Estimates for ideal, clean interfaces

Within ML-predicted r2SCAN+rVV10, a ScAl3(100)/HfIr3(111) junction is found to have a work of separation of 4.64 J/m².
Within ML-predicted r2SCAN+rVV10, a Cr2AlC(0001)/MgSiAs2(001) junction (remark: this method failed a lab check: work of separation) is found to have a work of separation of 3.21 J/m².
Within ML-predicted r2SCAN+rVV10, P21/m V2O5(001) on Cmcm CaSO4(001) is found to have a work of separation of 0.2 J/m².
Within ML-predicted r2SCAN+rVV10, a Na(110)/ZrCl2(0001) junction (remark: this method failed a lab check: work of separation) is found to have a work of separation of 0.19 J/m².
P6/mmm TaB2(10-11) on P6/mmm YCo5(11-21) was studied in ML-predicted r2SCAN+rVV10, where its work of separation equals 4.04 J/m².
Fm-3m Au(111) on Im-3m Ta(100) was studied in ML-predicted r2SCAN+rVV10, where its work of separation equals 4.14 J/m².
a Cu(100)/Ta5B6(010) junction was studied in ML-predicted r2SCAN+rVV10, where its work of separation equals 4.76 J/m².
MoO2(100) (tugarinovite type) covered by Cr(110) was studied in ML-predicted r2SCAN+rVV10 (remark: this method has passed no lab check, and failed one on pairs that react), where its work of separation equals 2.84 J/m².
an Ir3Ge7(100)/MgRh2O4(100) junction was studied in ML-predicted r2SCAN+rVV10 (remark: this method failed a lab check: work of separation), where its work of separation equals 3.35 J/m².
Within ML-predicted r2SCAN+rVV10, a Tc(0001)/hexagonal CdS(11-20) junction (remark: this method failed a lab check: work of separation) is found to have a work of separation of 1.94 J/m².
Within ML-predicted r2SCAN+rVV10, a PaN(100)/ZrRh3(100) junction is found to have a work of separation of 4.52 J/m².
Within ML-predicted r2SCAN+rVV10, a Sb(01-15)/ScPd3(100) junction is found to have a work of separation of 2.28 J/m².
a Nb2AlC(0001)/KNbO3(010) junction was studied in ML-predicted r2SCAN+rVV10 (remark: this method failed a lab check: work of separation), where its work of separation equals 2.18 J/m².
a Ta2B(101)/NbB(111) junction was studied in ML-predicted r2SCAN+rVV10, where its work of separation equals 7.84 J/m².
Within ML-predicted r2SCAN+rVV10, Cu(111) on LaAlO3(11−20) (rhombohedral perovskite structure) (remark: this method failed a lab check: a work of adhesion's change between two substrates) is found to have a work of separation of 1.04 J/m².
Within ML-predicted r2SCAN+rVV10, a GdSb(100)/As2S3(010) junction (remark: this method failed a lab check: work of separation) is found to have a work of separation of 0.91 J/m².
a Cr3C2(001)/Cu3TaS4(100) junction was studied in ML-predicted r2SCAN+rVV10 (remark: this method failed a lab check: work of separation), where its work of separation equals 1.76 J/m².
Pnma Ru2Si(001) on Pnma Sr2Sn(001) was studied in ML-predicted r2SCAN+rVV10 (remark: this method failed a lab check: work of separation), where its work of separation equals 1.97 J/m².
Within ML-predicted r2SCAN+rVV10, a TiC(100)/YInO3(10-10) junction (remark: this method failed a lab check: work of separation) is found to have a work of separation of 1.16 J/m².
a TiN(100)/hexagonal Co(10-10) junction was studied in ML-predicted r2SCAN+rVV10, where its work of separation equals 2.62 J/m².
a TiIr3(100)/Ta2AlC(0001) junction was studied in ML-predicted r2SCAN+rVV10, where its work of separation equals 6.98 J/m².
an Ag2BaSnSe4(001)/Cs2ZrCl6(110) junction was studied in ML-predicted r2SCAN+rVV10, where its work of separation equals 0.17 J/m².
Within ML-predicted r2SCAN+rVV10, a TaSi2(0001)/LaCu2(0001) junction is found to have a work of separation of 3.64 J/m².
a Ti(10-11)/AlGaN2(100) [wurtzite (11-20)] junction was studied in ML-predicted r2SCAN+rVV10 (remark: this method failed a lab check: work of separation), where its work of separation equals 3.45 J/m².